According to ML-r2SCAN+U+rVV10, AsCl4Ta3O7 (P-1) (remark: without LO-TO splitting) has a top zone-centre optical mode of 986 1/cm.

According to ML-r2SCANh, Ti12NiPb3O28 (Pca21) (remark: without LO-TO splitting) has a top zone-centre optical mode of 882 1/cm.

According to ML-DFT-r2SCAN, MnGaAlTe3Se (Pmn21) (remark: without LO-TO splitting) has a top zone-centre optical mode of 354 1/cm.

According to ML-DFT-r2SCAN, Ac3AlGaB3O12 (P63/m) (remark: without LO-TO splitting) has a top zone-centre optical mode of 1236 1/cm.

According to ML-DFT-r2SCAN, NaCuPO4 (P-1) (remark: without LO-TO splitting) has a top zone-centre optical mode of 1123 1/cm.

According to ML-DFT-r2SCAN, barium metaantimonate (P63/mcm) (remark: without LO-TO splitting) has a top zone-centre optical mode of 682 1/cm.

At the ML-r2SCAN+rVV10 level, CeGd3Hg2P2Br2O10 (P1) (remark: without LO-TO splitting) shows a top zone-centre optical mode of 1122 1/cm.

At the ML-r2SCAN+rVV10 level, In2Ga4Sn3Te12 (P61) (remark: without LO-TO splitting) shows a top zone-centre optical mode of 222 1/cm.

At the ML-DFT-HSE06 level, NaTl4InAl4Ge5O20 (P-4) (remark: without LO-TO splitting) shows a top zone-centre optical mode of 963 1/cm.

According to ML-r2SCAN+U, Sr2WO5 (Pna21) (remark: without LO-TO splitting) has a top zone-centre optical mode of 885 1/cm.

At the ML-r2SCAN0 level, Na2Ca3Hf2O8 (P42/ncm) (remark: without LO-TO splitting) shows a top zone-centre optical mode of 799 1/cm.

At the ML-DFT-r2SCAN level, Ir3TiS4 (P-43m) (remark: without LO-TO splitting) shows a top zone-centre optical mode of 443 1/cm.

According to ML-DFT-r2SCAN, Yb2Zr2Cu3BO6 (P1) (remark: without LO-TO splitting) has a top zone-centre optical mode of 950 1/cm.

At the ML-r2SCANh level, CuZnSi2O6 (C2/c) (remark: without LO-TO splitting) shows a top zone-centre optical mode of 1079 1/cm.

According to ML-DFT-r2SCAN, ZnCu8Hg3Ge4Se4S12 (P-1) (remark: without LO-TO splitting) has a top zone-centre optical mode of 370 1/cm.

At the ML-DFT-r2SCAN level, Ca7PbN6 (Ibam) (remark: without LO-TO splitting) shows a top zone-centre optical mode of 590 1/cm.

At the ML-r2SCAN+U level, LaTcGaO5 (Pbam) (remark: without LO-TO splitting) shows a top zone-centre optical mode of 761 1/cm.

At the ML-DFT-r2SCAN level, Y3Sc5O12 (Ia-3d) (remark: without LO-TO splitting) shows a top zone-centre optical mode of 757 1/cm.

According to ML-r2SCANh, TlGaAs2 (I-42d) (remark: without LO-TO splitting) has a top zone-centre optical mode of 245 1/cm.

According to ML-r2SCANh, CaHf3Si4N10 (R3) (remark: without LO-TO splitting) has a top zone-centre optical mode of 1055 1/cm.

According to ML-DFT-r2SCAN, Li5Ho4Si4O16F (I-4) (remark: without LO-TO splitting) has a top zone-centre optical mode of 983 1/cm.

At the ML-r2SCAN+rVV10 level, CsAcTe2 (Fd-3m) (remark: without LO-TO splitting) shows a top zone-centre optical mode of 120 1/cm.

At the ML-DFT-r2SCAN level, CaTa2P2F18 (P1) (remark: without LO-TO splitting) shows a top zone-centre optical mode of 868 1/cm.

According to ML-r2SCANh, CaWNF5 (Cmme) (remark: without LO-TO splitting) has a top zone-centre optical mode of 1085 1/cm.